Ag₂Sc₃Se(PO₄)₆ (space group No. 1) by ML-HSE06 -> estimated E_gap 1.16 eV
Cs₂CrCl₂F₄ (space group No. 139) by ML-HSE06 -> estimated E_gap 2.67 eV
Ca₈Be₆Bi₅P₁₃ (space group No. 46) by ML-HSE06 -> estimated E_gap 0.00 eV
CsYSiO₄ (space group No. 62) by ML-HSE06 -> estimated E_gap 6.08 eV
ZnGa2GeN4 (space group Cmc21) by ML-HSE06 -> estimated E_gap 2.91 eV
BaCa₃B₈F₃₂ (space group No. 1) by ML-HSE06 -> estimated E_gap 10.07 eV
K₂LiVO₄ (space group No. 62) by ML-GW (G₀W₀@HSE06) -> estimated E_gap 7.44 eV
Zn₄CdS₅ (space group No. 87) by ML-HSE06 -> estimated E_gap 1.40 eV
As(TeO₃)Cl (space group No. 62) by ML-HSE06 -> estimated E_gap 4.69 eV
CsMn(SeO4)2 (space group C2/m) by ML-HSE06 -> estimated E_gap 3.03 eV
SmAc₃Be₄O₁₀ (space group No. 1) by ML-HSE06 (remark: 4f levels left out) -> estimated E_gap 5.90 eV
Al₃Te₅ (space group No. 2) by ML-HSE06 -> estimated E_gap 1.56 eV
Lu₄Cu₄Te₄SO₃ (space group No. 156) by ML-HSE06 -> estimated E_gap 1.41 eV
Er₂WO₆ (space group No. 58) by ML-HSE06 (remark: 4f levels left out) -> estimated E_gap 4.67 eV
Na4GaCr3O8 (space group R-3m) by ML-HSE06 -> estimated E_gap 4.83 eV
V₅Sn₆Sb₄ (space group No. 70) by ML-HSE06 -> estimated E_gap 0.00 eV
NaGePt₂RhO₈ (space group No. 13) by ML-HSE06 -> estimated E_gap 2.65 eV
Sr₂Pt₄Zn₅ (space group No. 69) by ML-HSE06 -> estimated E_gap 0.00 eV
Mg2Al2Se4S (space group P-3m1) by ML-GW (G₀W₀@r2SCAN) -> estimated E_gap 3.03 eV
Rb3CeBr6 (space group P21/c) by ML-HSE06 -> estimated E_gap 4.55 eV
Cs₂Ba₄Sn₇Sb₂O₂₄ (space group No. 9) by ML-HSE06 -> estimated E_gap 3.28 eV
CaMnO₂ (space group No. 62) by ML-HSE06 -> estimated E_gap 3.35 eV
Sr3AuGa (space group C2/m) by ML-HSE06 -> estimated E_gap 0.00 eV
CaY₂BeS₅ (space group No. 33) by ML-DD-RSH-CAM with spin-orbit coupling -> estimated E_gap 3.07 eV
CaMgSnO₄ (space group No. 74) by ML-G0W0 with spin-orbit coupling -> estimated E_gap 5.02 eV
ZnBeS₂ (space group No. 12) by ML-HSE06+D3 -> estimated E_gap 3.70 eV
Mg₂AsCl (space group No. 166) by ML-HSE06 -> estimated E_gap 2.07 eV
C14H32Lu2MnO18 (space group P-1) by ML-HSE06 -> estimated E_gap 4.85 eV
Cu₃AgAu₄I₈ (space group No. 9) by ML-HSEsol -> estimated E_gap 2.42 eV
SrPoO₃ (space group No. 4) by ML-GW (G₀W₀@r2SCAN) -> estimated E_gap 4.42 eV
Zn₆Ga₂O₉ (space group No. 162) by ML-HSE06 -> estimated E_gap 2.93 eV
K₃AgPSe₂S₆ (space group No. 5) by ML-HSE06 -> estimated E_gap 1.16 eV